Estimated by a model fitted to DFT

estimated r2SCAN+rVV10 run on Pnma YCuS2(001) on P-3m1 AgScSe2(0001) finished: work of separation = 0.79 J/m²
estimated r2SCAN+rVV10 run on RuAl(100)/cubic CdS(110) interface (remark: this method failed a lab check: work of separation) finished: work of separation = 2.56 J/m²
estimated r2SCAN+rVV10 run on Ru2B3(10-10)/Mo3B2(110) interface finished: work of separation = 5.56 J/m²
estimated r2SCAN+rVV10 run on TiB2(10-12)/Sn(110) interface finished: work of separation = 2.33 J/m²
estimated r2SCAN+rVV10 run on interface between Sr(111) and YAlO3(001) (orthorhombic perovskite type) (remark: this method failed a lab check: a work of adhesion's change between two substrates) finished: work of separation = 0.99 J/m²
estimated r2SCAN+rVV10 run on Nb3Te(110)/Nb5Te4(100) interface finished: work of separation = 2.45 J/m²
estimated r2SCAN+rVV10 run on Pa-3 PdAs2(110) on Pm-3m RbCaF3(110) (remark: this method failed a lab check: work of separation) finished: work of separation = 0.64 J/m²
estimated r2SCAN+rVV10 run on LiPd(0001)/PrCuS2(001) interface (remark: this method failed a lab check: work of separation) finished: work of separation = 1.49 J/m²